Estimated by a model fitted to DFT

At the estimated r²SCAN+rVV10 level, Cmcm Pd3S(001) grown on I4_1/a BaMoO4(101) (remark: this method failed a lab check: work of separation) shows an interface separation energy of 0.79 J/m².

According to estimated r²SCAN+rVV10, Pbca ZnSb(100) grown on Fddd RuAl2(101) has an interface separation energy of 1.63 J/m².

At the estimated r²SCAN+rVV10 level, Pm-3m VTc(111) on I4/mmm TiGa3(112) shows an interface separation energy of 4.1 J/m².

At the estimated r²SCAN+rVV10 level, P-3m1 Ni2In3(01-11) on Im-3m Mo(100) shows an interface separation energy of 3.79 J/m².

According to estimated r²SCAN+rVV10, I4/mcm Zr2Ni(110) grown on P6_3/mmc BaAgP(0001) (remark: this method failed a lab check: work of separation) has an interface separation energy of 1.4 J/m².

According to estimated r²SCAN+rVV10, Ti(0001) on CaMoO4(112) (scheelite structure) (remark: this method failed a lab check: a work of adhesion's change between two substrates) has a work of interfacial separation per unit area of 3.21 J/m².

According to estimated r²SCAN+rVV10, Pnma LaRhO3(001) grown on Fd-3m ZnAl2O4(110) has an interface separation energy of 3.05 J/m².

At the estimated r²SCAN+rVV10 level, P6_3/mmc Ho(10-10) grown on P6_3/mmc Re(0001) shows an interface separation energy of 3.89 J/m².

At the estimated r²SCAN+rVV10 level, Fm-3m Rh(111) grown on P6_222 TaGe2(10-11) shows an interface separation energy of 4.14 J/m².

According to estimated r²SCAN+rVV10, P63mc BeO(10-10) on Fdd2 PdF4(010) has an interface separation energy of 0.87 J/m².

According to estimated r²SCAN+rVV10, Cmcm ScGe(111) grown on P6_3/mmc Zr(0001) has an interface separation energy of 2.81 J/m².

According to estimated r²SCAN+rVV10, Fd-3m ZrMo2(111) grown on P6/mmm NbAu2(10-10) has an interface separation energy of 5.47 J/m².

At the estimated r²SCAN+rVV10 level, P6_3/mmc Ta2AlC(0001) grown on R-3c LaAlO3(10-14) (remark: this method failed a lab check: work of separation) shows an interface separation energy of 2.02 J/m².

At the estimated r²SCAN+rVV10 level, the RhSi(110) (FeSi structure)–Rh(111) interface (remark: this method has passed no lab check, and failed one on pairs that react) shows a work of interfacial separation per unit area of 4.02 J/m².

According to estimated r²SCAN+rVV10, P-3m1 Li2CeP2(0001) grown on Pnma BaCu2Se2(100) has an interface separation energy of 1.17 J/m².

According to estimated r²SCAN+rVV10, P6_3/m Nb3S4(11-20) grown on P4/mbm YB4(110) has an interface separation energy of 1.54 J/m².

At the estimated r²SCAN+rVV10 level, Cu(111) on Hf-ended SrHfO3(010) (orthorhombic perovskite structure) (remark: this method failed a lab check: a work of adhesion's change between two substrates) shows a work of interfacial separation per unit area of 1.18 J/m².

According to estimated r²SCAN+rVV10, P-3m1 NiTe2(0001) grown on Fd-3m Si(110) (remark: this method failed a lab check: work of separation) has an interface separation energy of 1.09 J/m².

According to estimated r²SCAN+rVV10, the NiGe(210) (MnP structure)–Y(0001) interface (remark: this method has passed no lab check, and failed one on pairs that react) has a work of interfacial separation per unit area of 3.1 J/m².

At the estimated r²SCAN+rVV10 level, P6/mmm YSi2(11-20) grown on P6_3/mmc Ti2AlC(0001) shows an interface separation energy of 3.2 J/m².

According to estimated r²SCAN+rVV10, Im-3m Cr(110) on P63/mmc Ti2InN(0001) has an interface separation energy of 4.34 J/m².

According to estimated r²SCAN+rVV10, R-3c LaAlO3(10-14) grown on I4/mmm CsAuCl3(112) has an interface separation energy of 0.65 J/m².

According to estimated r²SCAN+rVV10, P63/mmc AuSn(0001) on I4/mmm Y2BiO2(103) has an interface separation energy of 1.28 J/m².

At the estimated r²SCAN+rVV10 level, P6_3/mcm Zr5Al3C(10-11) grown on Pnnm CaCl2(110) (remark: this method failed a lab check: work of separation) shows an interface separation energy of 0.84 J/m².

According to estimated r²SCAN+rVV10, I4/mcm Hf2Si(001) on Pm-3m TaIr3(111) has an interface separation energy of 5.1 J/m².

According to estimated r²SCAN+rVV10, I222 Ag2BaSnSe4(001) grown on Pm-3m CsBr(110) has an interface separation energy of 0.24 J/m².

At the estimated r²SCAN+rVV10 level, F-43m BeTe(100) grown on I-43m Li3NbO4(100) shows an interface separation energy of 1.07 J/m².

At the estimated r²SCAN+rVV10 level, I4/mmm Sr2TiO4(001) grown on I-4 ZnAl2Se4(100) shows an interface separation energy of 0.3 J/m².

According to estimated r²SCAN+rVV10, I4/mmm Pt2Si(100) on Fd-3m YNi2(110) has an interface separation energy of 3.75 J/m².

At the estimated r²SCAN+rVV10 level, P6/mmm YSi2(11-20) grown on Pm-3m LaPb3(110) shows an interface separation energy of 1.44 J/m².

According to estimated r²SCAN+rVV10, Pm-3m Sr3SnO(100) grown on I4/mcm Ta2B(001) has an interface separation energy of 1.92 J/m².

At the estimated r²SCAN+rVV10 level, F-43m CuBr(110) grown on P-1 Ca2V2O7(001) shows an interface separation energy of 0.34 J/m².